ML-r2SCAN with HSE06 band edges gives Hf$_{2}$Au on top of InAlAs$_{2}$(110) (remark: this method failed a lab check) a φ$_{Bn}$ of 0.4 eV.

ML-r2SCAN with HSE06's shift predicts that amorphous Al58Y15La14Hf13 oxynitride with 21% N (remark: a learned potential made the glass; this method failed a lab check) has an estimated Tauc gap of 4.4 eV.

ML-DFT-r2SCAN predicts that C$_{4}$H$_{5}$N$_{3}$S [P-4] has a CBM effective mass of 4 m_e.

ML-r2SCAN+rVV10 predicts that amorphous Te$_{40}$S$_{37}$Sb$_{17}$Ge$_{6}$ (remark: a learned potential made the glass) has a per-atom formation energy of -0.1 eV per atom.

ML-r2SCAN+D4 gives CaTe2Se5 [P-4] an E$_{f}$ of -0.5 eV per atom.

ML-DD-RSH-CAM gives substitutional Zr on the Sc site in Sc$_{2}$ZnO$_{4}$ spinel (remark: further charges may be stable) a charge-state transition level (1+/0) referenced to the VBM of 6.2 eV.

ML-HSE06 with spin–orbit coupling gives InAs/In0.25Al0.5Ga0.25Sb on InP(110) (remark: this method failed a lab check) a barrier height for holes going from InAs to In$_{0.25}$Al$_{0.5}$Ga$_{0.25}$Sb of -0.6 eV.

ML-r2SCAN+rVV10 with HSE06 band edges predicts that a NdN(100)/ferroelectric orthorhombic ZrO$_{2}$(210) stack (remark: 4f levels left out) has a barrier height for holes going from NdN to ZrO$_{2}$ of 2.7 eV.

ML-DFT-HSE06 gives BaMnAlV2GeO10 [P-1] an optical permittivity ε$_{opt}$ of 3.6.

ML-DFT-r2SCAN predicts that Ti$_{2}$AlN on top of SiGe(001) has an interfacial energy γ of -0.2 J/m2.

ML-DFT-r2SCAN predicts that FeF3 [R-3c] has an optical permittivity ε$_{opt}$ of 2.8.

ML-r2SCAN+rVV10 predicts that Pd$_{2}$CoTe$_{6}$ [C2/m] has a bulk modulus of 53 GPa.